Surrogate-model predictions for known or invented materials.

[ML-HSE06, on the structure from r2SCAN+U] Ba8O21Zn8 (Pm): electronic dielectric constant = 3.8
[ML-HSE06 + spin-orbit coupling] In0.25Al0.75As/InAs0.0625P0.9375 on InAs(001) (remark: this method failed a lab check): VBO (first layer relative to the second layer) = 0.1 eV
[ML-r2SCAN+U] O7RuTi2 (Cm): mean linear CTE at 300 K = 5 10⁻⁶/K
[ML-r2SCAN] CuP2O6 (cupric metaphosphate) (Pbcn): effective hole mass = 11 m_e
[ML-r2SCAN] Zn2(SO3)(SO4) (P-1): effective hole mass = 4 m_e
[ML-HSE06] C12H15NO4 (011) (P-1), from the bulk band edges: IP = 6.1 eV
[ML-r2SCAN] a-HfTiOx (Hf:Ti = 78:22) (remark: a learned potential made the glass): zero-frequency dielectric constant = 21
[ML-r2SCAN] Ag6Al5Zn (Cmmm): formation enthalpy = 0.0 eV atom⁻¹
[ML-r2SCAN+rVV10] CdIn4P4Se (R3m), Cd/In site exchange, charge: 0: total energy change on exchanging the positions of two nearby atoms = 0.2 eV
[ML-r2SCAN+rVV10] a-Nb0.48Ti0.34Sc0.13Zr0.05O2.17 (remark: a learned potential made the glass): dens. = 4.4 g/cm³
[ML-r2SCAN] Ni3Y on amorphous Al2O3 (remark: a learned potential made the glass): work of separation with slabs frozen at the interface geometry = 2.4 J m⁻²
[ML-r2SCAN+rVV10] MoO7RhTa (P212121): formation enthalpy = -2.1 eV atom⁻¹
[ML-r2SCAN with HSE06 band edges] BaSi7As10 (P1), interstitial As, in the growth that favours it most (remark: further charges may be stable): defect formation energy at mid-gap = 1.5 eV
[ML-r2SCAN] Y (yttrium) (I4/mmm), Hf in dilute solid solution: solution enthalpy referenced to the pure solute element = 0.7 eV
[ML-r2SCAN] Al2GeTa6Zn3 (Pm-3n): mean linear CTE at 300 K = 8 10⁻⁶/K
[ML-r2SCAN+rVV10] In(101)/1L MoTe2: unrelaxed interfacial cleavage energy = 0.4 J m⁻²